Calculated results with some random noise added

Beryllium replacing an aluminum atom next to carbon replacing a nitrogen atom in wurtzite AlN [P63mc] was studied in approximate HSE06, where its binding energy of the 0 complex equals 1.19 eV.